Machine-learning estimates, not calculations

formula, space group, case, theory, result
HfO2 (hafnium(IV) oxide), "Pca2_1, no. 29", Mn–Re defect pair (Mn_Hf–Re_Hf), ML-estimated HSE06, binding energy (positive if they attract) (between neutral defects) 2.25 eV
4H-carborundum, "P6_3mc, no. 186", "diffusion of C-site In via C vacancies, neutral", ML-r2SCAN, migration barrier 4.99 eV
monoclinic zirconium(IV) oxide, "P2_1/c, no. 14", Ag–Cl defect pair (Ag_Zr–Cl_O), ML-estimated HSE06, binding energy (positive if they attract) (Ag_Zr(-1) + Cl_O(+1) → Ag_Zr–Cl_O(0)) 1.59 eV